crystal  theory  remark  n-type Schottky barrier height [eV]
Ti2N on c-BN(001)  ML-r2SCAN with HSE06 band edges  this method failed a lab check  3.5